ML-r2SCAN predicts that the VP–Ge (110) interface has an interface energy per unit area of 1.54 J/m².

ML-r2SCAN gives PdGe on BeTe(110) an interface energy per unit area of 1.05 J/m².

ML-r2SCAN gives the Cu–Ge (100) interface an interface energy per unit area of 1.04 J/m².

ML-r2SCAN predicts that the LaRh2–SiGe (110) interface has an interface energy per unit area of -0.59 J/m².

ML-r2SCAN gives the CoGa–BeTe (001) interface an interface energy per unit area of 0.92 J/m².

ML-r2SCAN gives the ScH2–Si (111) interface an interface energy per unit area of 0.61 J/m².

ML-r2SCAN gives the TaNi2Ga–GaP (100) interface an interface energy per unit area of 0.88 J/m².

ML-r2SCAN predicts that HfC on InGaAs2(110) has an interface energy per unit area of 0.73 J/m².

ML-r2SCAN gives the ScIr2–InAs (110) interface an interface energy per unit area of 0.48 J/m².

ML-r2SCAN gives the TiPdGe–In2AsP (001) interface an interface energy per unit area of 0.54 J/m².

ML-r2SCAN gives the Rh2P–AlN (0001) interface an interface energy per unit area of 2.36 J/m².

ML-r2SCAN gives the VPt3–GaP (100) interface an interface energy per unit area of 0.55 J/m².

ML-r2SCAN gives the Ca2N–ZnO (0001) interface an interface energy per unit area of -2.44 J/m².

ML-r2SCAN gives the TiPt8–Si (111) interface an interface energy per unit area of -1.77 J/m².

ML-r2SCAN predicts that the ScAs–GaAs (110) interface has an interface energy per unit area of 0.83 J/m².

ML-r2SCAN predicts that Ta2C on AlN(0001) has an interface energy per unit area of 1.86 J/m².

ML-r2SCAN predicts that TiPt8 on InAlP2(110) has an interface energy per unit area of -0.20 J/m².

ML-r2SCAN predicts that the V3Sn–Ge (100) interface has an interface energy per unit area of 0.71 J/m².

ML-r2SCAN predicts that the Ni3Sn4–α-Ga2O3 (11-20) interface has an interface energy per unit area of 1.24 J/m².

ML-r2SCAN predicts that the YTe–c-BN (110) interface has an interface energy per unit area of 2.76 J/m².

ML-r2SCAN predicts that the TiSi2–InGaAs2 (001) interface has an interface energy per unit area of 0.92 J/m².

ML-r2SCAN predicts that the ZrOs–AlSb (001) interface has an interface energy per unit area of 0.75 J/m².

ML-r2SCAN predicts that the Y2Au–SiGe (110) interface has an interface energy per unit area of -0.65 J/m².

ML-r2SCAN gives V2C on ZnO(10-10) an interface energy per unit area of 0.50 J/m².